Output of a DFT surrogate for known or invented materials:

At the ML-r²SCAN level, tetragonal ErGe2Pd2 in I4/mmm (remark: without LO-TO splitting) shows a top optical phonon of 265 cm-1. At the ML-r2SCAN+rVV10 level, Hg<sub>2</sub>MgSe<sub>2</sub>S in I-43m, #217 (remark: without LO-TO splitting) shows a top optical phonon of 328 cm-1. At the ML-r2SCANh level, In<sub>2</sub>NbBN<sub>2</sub>O<sub>12</sub> in P-3, #147 (remark: without LO-TO splitting) shows a top optical phonon of 1456 cm-1. According to ML-r²SCAN, C<sub>17</sub>H<sub>38</sub>N<sub>4</sub>O<sub>3</sub> in P1, #1 (remark: without LO-TO splitting) has a top optical phonon of 3254 cm-1.